Machine-learning estimates, not calculations

Compound	Space group	Case	Theory	Migration barrier [eV]
GaAs	F-43m	diffusing Br interstitials with charge +3, zinc-blende	ML-r2SCAN	1.58